triclinic C12H10CuBrN4 in P-1, No. 2 was studied in ML-r2SCAN+rVV10, where its predicted band gap equals 1.5 eV.
non-crystalline Zn0.88La0.08Ca0.04O1.04 was studied in ML-r2SCAN+rVV10 (remark: a learned potential made the glass), where its elastic modulus (E) equals 85 GPa.
Within ML-r2SCAN+rVV10 on a learned potential's paths, iodine vacancy (V_I) diffusion in orthorhombic tin(II) iodide in Pnma, No. 62 (ion charge: -1, path: the easiest) is found to have a diffusion barrier of 0.4 eV.
tetragonal HfGaF6 in I4/mmm, No. 139 was studied in ML-r2SCAN+U, where its predicted band gap equals 4.4 eV.
Within ML-r2SCAN+rVV10, non-crystalline BSiHfOxNy (B:Si:Hf = 52:32:16, O:N = 70:30) (remark: a learned potential made the glass) is found to have a mass per unit volume of 3.5 g/cm³.
An aluminum substitutional on silicon (AlSi) in tetragonal Li3NaSiO4 in I4_1/a, No. 88 (in the growth environment that most promotes this defect) was studied in ML-r2SCAN with HSE06 band edges (remark: further charges may be stable), where its formation energy with the Fermi level at midgap equals -0.2 eV.
A nitrogen substitutional on selenium (NSe) in triclinic In3AsSe6 in P-1, No. 2 (in the growth environment that most promotes this defect) was studied in ML-r2SCAN+rVV10 with HSE06 band edges (remark: further charges may be stable), where its formation energy with the Fermi level at midgap equals 2.8 eV.
Within ML-r2SCAN, Ta6Be8Ge3C10As3 in Pm is found to have a compression modulus of 182 GPa.
non-crystalline Ge0.25Te0.27Se0.23S0.25 was studied in ML-r2SCAN+rVV10 (remark: a learned potential made the glass), where its formation energy E_f equals -0.1 eV per atom.
Within ML-r2SCAN, orthorhombic Ca7GeN6 in Pbcn, No. 60 (at a temperature of 300 K) is found to have a lattice contribution to thermal conductivity in the isotopically pure limit of 2.8 W m⁻¹ K⁻¹.
trigonal Fe2Mn4Si5 in P321, No. 150 was studied in ML-r2SCAN, where its heat of formation equals -0.3 eV per atom.
the interface of β-(In0.125Ga0.875)2O3 with β-AlIn0.5Ga0.5O3, pseudomorphic on β-Al0.5Ga1.5O3(001) was studied in an ML model of a dielectric-dependent hybrid+SOC (remark: this method failed a lab check), where its conduction band offset (second layer relative to the first layer) equals 0.3 eV.
Within ML-r2SCAN+rVV10, a Cr(110) contact to ML Bi2Se3 is found to have an unrelaxed work of separation W_sep of 5.0 J/m^2.
Within ML-r2SCAN+rVV10, tetragonal BiPb2TlO4 in P4mm, No. 99 is found to have a heat of formation of -1.2 eV per atom.
the interface of LaScO3 with SrHfO3, pseudomorphic on SrTiO3(001) was studied in an ML model of a dielectric-dependent hybrid+SOC (remark: this method failed a lab check), where its conduction band offset (second layer relative to the first layer) equals -0.4 eV.
monoclinic Pd4Tl3AlCa2F22 in C2, No. 5 (at a temperature of 300 K) was studied in ML-r2SCAN, where its lattice contribution to thermal conductivity in the isotopically pure limit equals 0.6 W m⁻¹ K⁻¹.